Estimated by a model fitted to DFT

| formula | method | remark | work of separation [J/m²] |
|---|---|---|---|
| film of Co$_2$FeSi (100) on Au (111) | surrogate r²SCAN+rVV10 | - | 2.81 |
| film of MoP (10-11) on V$_3$B$_2$ (100) | surrogate r²SCAN+rVV10 | - | 4.52 |
| film of TiN (100) on Rh$_2$S$_3$ (100) | surrogate r²SCAN+rVV10 | this method failed a lab check: work of separation | 1.42 |
| film of Cu$_2$CdSiTe$_4$ (001) on CuRhO$_2$ (01-12) | surrogate r²SCAN+rVV10 | - | 0.89 |
| film of SrMg (100) on AgLaOS (102) | surrogate r²SCAN+rVV10 | this method failed a lab check: work of separation | 1.52 |
| film of WC (10-10) on YAlO$_3$ (100) | surrogate r²SCAN+rVV10 | this method failed a lab check: work of separation | 1.32 |
| film of Li$_2$CeP$_2$ (0001) on CaCd$_2$Sb$_2$ (0001) | surrogate r²SCAN+rVV10 | - | 0.65 |
| Fm-3m Ir(111) on F-43m GaAs(111)A | surrogate r²SCAN+rVV10 | this method failed a lab check: work of separation | 2.26 |
| Pnma SrZrO3(010) on I4mm Pb2ZrTiO6(110) [perovskite (100)] | surrogate r²SCAN+rVV10 | - | 2.93 |
| film of NbGa$_3$ (101) on WP$_2$ (010) | surrogate r²SCAN+rVV10 | - | 2.75 |
| film of TiB$_2$ (0001) on LaMg$_3$ (100) | surrogate r²SCAN+rVV10 | - | 3.33 |
| I4/mmm TiAl3(112) on R-3m BaGeF6(01-12) | surrogate r²SCAN+rVV10 | this method failed a lab check: work of separation | 0.68 |
| Pm-3m LiTl(110) on P6/mmm LaZn5(10-10) | surrogate r²SCAN+rVV10 | - | 1.47 |
| film of KDyS$_2$ (0001) on YVO$_4$ (100) | surrogate r²SCAN+rVV10 | - | 0.32 |
| film of Sm$_2$O$_2$S (0001) on cubic ZnS (111)B | surrogate r²SCAN+rVV10 | - | 0.58 |
| film of TaN (10-10) [P-6m2] on V (110) | surrogate r²SCAN+rVV10 | - | 4.72 |
| film of SiC$_2$N$_4$ (110) on CeO$_2$ (110) | surrogate r²SCAN+rVV10 | - | 0.58 |
| film of PaIr$_3$ (100) on GaAs (110) | surrogate r²SCAN+rVV10 | this method failed a lab check: work of separation | 3.43 |
| film of LuS (100) on La$_2$TiO$_5$ (001) | surrogate r²SCAN+rVV10 | this method failed a lab check: work of separation | 2 |
| film of YNbO$_4$ (010) on SrWO$_4$ (112) | surrogate r²SCAN+rVV10 | - | 1.02 |
| film of ZrSe$_3$ (001) on Sr$_3$P$_2$O$_8$ (0001) | surrogate r²SCAN+rVV10 | - | 0.3 |
| Pd (111)/MgF$_2$ (110) stack | surrogate r²SCAN+rVV10 | this method failed a lab check: a work of adhesion's change between two substrates | 0.64 |
| film of Ta$_5$B$_6$ (010) on PrH$_2$ (111) | surrogate r²SCAN+rVV10 | - | 2.98 |
| film of TiGa$_3$ (112) on VB$_2$ (10-12) | surrogate r²SCAN+rVV10 | - | 3.54 |